LaPdIn3 in I4mm, no. 107; ML-r2SCAN; average imaginary part of the interband relative permittivity (800–2500 nm): 29.6
Zn2GaV3O11 in P-1, no. 2; ML-r2SCAN; electron density-of-states effective mass: 8.1 m0
AlNbF8 in P63mc, no. 186; ML-r2SCAN + SOC; valence-band spin-splitting coefficient α: 0.0537 eV Å
Rh2Ni6Au in P42/mnm, no. 136; ML-r2SCAN; ρ × λ (worst axis): 10.1 ×10⁻¹⁶ Ω m²